Machine-learning estimates, not calculations

estimated r2SCAN gives vacancy-mediated C diffusion in SnO (P4/nmm) (tetragonal, on O's site, paired with a vacancy of O, charge 0) a kinetic barrier to long-range diffusion of 1.5 eV.

ML-predicted HSE06 predicts that mobile interstitial S in the 0 charge state in zircon, ZrSiO4 has an activation energy for migration of 0.55 eV.

ML-predicted r2SCAN gives the -2 state of vacancy-mediated Lu_C (V_C partner) in diamond a migration barrier of 8.77 eV.

ML-estimated HSE06 predicts that the interstitial Ga atom in the +1 charge state in ZnO (P63mc) (wurtzite) has an energy barrier for diffusion (excluding formation) of 0.85 eV.

surrogate r2SCAN gives the +3 state of Br in interstitial configuration in In2O3 (Ia-3) (bixbyite) a diffusion barrier of 1.48 eV.

estimated r2SCAN gives B_Cu–V_Cu pair in Cu (fcc) a migration barrier of 0.77 eV.

surrogate HSE06 predicts that interstitial Co diffusion in Ge (Fd-3m) (diamond-cubic, charge +2) has an energy barrier for diffusion (excluding formation) of 0.43 eV.

ML-predicted r2SCAN gives the 0 state of Ti_int in SiC (3C) a kinetic barrier to long-range diffusion of 2.07 eV.

surrogate HSE06 gives Be_i with charge +2 in zinc-blende BAs a rate-limiting migration barrier of 1.04 eV.

ML-estimated r2SCAN gives mobile interstitial Au, q = 0 in BeO (wurtzite) a migration enthalpy of 0.87 eV.

ML-r2SCAN gives the +1 state of diffusing Ti interstitials in MgO (Fm-3m) (rock-salt) a kinetic barrier to long-range diffusion of 0.97 eV.

ML-predicted r2SCAN gives P on the O site paired with a O vacancy carrying total charge +3 in HfSiO4 (zircon-type) an activation energy for migration of 2.51 eV.